Estimated by a model fitted to DFT

beta-Ga₂O₃ (C2/m), complex of B substituting for Ga and a Be interstitial (B_Ga–Beᵢ) by ML-predicted hybrid DFT (HSE06) → E_bind (> 0 is attractive) for neutral pair from neutral constituents 1.02 eV
wurtzite GaN (P6₃mc), complex of a Cu interstitial and a F interstitial (Cuᵢ–Fᵢ) by estimated hybrid DFT (HSE06) (remark: shallow levels aren't counted) → (2+/1+) level's depth below the conduction band minimum 3.09 eV
θ-Al₂O₃, complex of Ti substituting for Al and W substituting for Al (TiAl–WAl) by surrogate hybrid DFT (HSE06) → E_bind (> 0 is attractive) for (Ti_Al-W_Al)• formed from Ti_Al× + W_Al• 0.2 eV
monoclinic ZrO₂, complex of a K interstitial and an O interstitial (Kᵢ–Oᵢ) by ML-hybrid DFT (HSE06) → E_bind (> 0 is attractive) for (Kᵢ-Oᵢ)• formed from Kᵢ• + Oᵢ× 0.25 eV
HfO2 (Pca21), C migration by the interstitial mechanism, polar orthorhombic, charge 0 by ML-DFT (r2SCAN) → migration barrier 1.43 eV
wurtzite AlN, complex of Sn substituting for Al and Zr substituting for Al (SnAl–ZrAl) by ML-predicted hybrid DFT (HSE06) (remark: shallow levels aren't counted) → (2+/0) level relative to the valence band maximum 3.65 eV
ordered Hf₀.₅Zr₀.₅O₂ (Pc), complex of B substituting for Hf and a Li interstitial (B_Hf–Liᵢ), alloy with ordered site occupancy by surrogate hybrid DFT (HSE06) (remark: shallow levels aren't counted) → (0/2-) level relative to the valence band maximum 4.96 eV
zinc-blende GaAs, complex of C substituting for As and a Na interstitial (C_As–Naᵢ) by estimated hybrid DFT (HSE06) → E_bind (> 0 is attractive) for neutral pair from neutral constituents 1.6 eV
diamond-cubic Ge, complex of a substitutional H dopant and a Ni interstitial (H_Ge–Niᵢ) by estimated hybrid DFT (HSE06) (remark: shallow levels aren't counted) → (2-/3-) level relative to the valence band maximum 0.42 eV
4H-SiC (P63mc), Ti on C's site next to interstitial Cl by surrogate hybrid DFT (HSE06) → E_bind (> 0 is attractive) for Fermi energy at mid-gap 0.92 eV
molybdenite (MoS₂) (P6₃/mmc), complex of Mg substituting for Mo and P substituting for Mo (MgMo–PMo) by ML-hybrid DFT (HSE06) (remark: shallow levels aren't counted) → (2-/3-) level relative to the valence band maximum 1.07 eV
rhombohedral LaAlO₃ (R3̄c), complex of N substituting for O and Y substituting for La (NO–YLa) by ML-estimated hybrid DFT (HSE06) → E_bind (> 0 is attractive) for neutral pair from neutral constituents 0.06 eV
c-In₂O₃, complex of Y substituting for In and a Co interstitial (Y_In–Coᵢ) by ML-estimated hybrid DFT (HSE06) → E_bind (> 0 is attractive) for neutral pair from neutral constituents 0.07 eV
diamond-cubic Si, interstitial Co (Coᵢ) diffusion, q = +2 by estimated DFT (r2SCAN) → migration barrier 0.54 eV
C (Fd-3m), Co on C's site next to Ti on C's site by ML-estimated hybrid DFT (HSE06) → E_bind (> 0 is attractive) for (Co_C-Ti_C)•• formed from Co_C• + Ti_C• 1.9 eV
rock-salt MgO, complex of Li substituting for Mg and a Fe interstitial (Li_Mg–Feᵢ) by surrogate hybrid DFT (HSE06) (remark: shallow levels aren't counted) → (1+/0) level relative to the valence band maximum 3.29 eV